Machine-learning estimates, not calculations

Formula; Method; Remark; Work of separation [J/m²]
CuZn(110)/SrSnO3(001); ML-estimated r2SCAN+rVV10; this method failed a lab check: a work of adhesion's change between two substrates; 1.31
R-3m PtCoO2(0001) on Pnnm CaBr2(110); ML-estimated r2SCAN+rVV10; this method failed a lab check: work of separation; 1.29
P-3m1 TiSe2(0001) on Fm-3m Cs2SnCl6(111); ML-estimated r2SCAN+rVV10; this method failed a lab check: work of separation; 0.26
AgMg(110)/RhSi(001); ML-estimated r2SCAN+rVV10; this method has passed no lab check, and failed one on pairs that react; 2.4
C2/m CoGe(110) on P6_3/mmc Cd(10-11); ML-estimated r2SCAN+rVV10; -; 2.25
Fm-3m NiSi2(111) on Fm-3m K2O(111); ML-estimated r2SCAN+rVV10; this method failed a lab check: work of separation; 0.59
Fm-3m PtIn2(110) on Cc Cu2SiS3(010); ML-estimated r2SCAN+rVV10; this method failed a lab check: work of separation; 0.93
P4_2/mnm MnF2(100) on I4/mmm Cs2HgO2(001); ML-estimated r2SCAN+rVV10; -; 0.29
R-3c Al2O3(01-12) on P2_13 RuSi(110); ML-estimated r2SCAN+rVV10; -; 1.15
Pm-3m Fe4N(100) on R-3m B6O(0001); ML-estimated r2SCAN+rVV10; this method failed a lab check: work of separation; 4.03
I4_1/amd Sn(100) on Pa-3 PdSb2(110); ML-estimated r2SCAN+rVV10; -; 1.52
I4/mmm NbPd3(112) on Imma BaAg2(011); ML-estimated r2SCAN+rVV10; -; 2.18